Estimates, from a fitted model

Sample: Rb2Ag4Se3. Known ML-estimated direct bandgap: 1.9 electron volts.
Sample: Ta0.5Hf0.5N1.2O0.8. Known ML-estimated direct bandgap: 2.0 electron volts.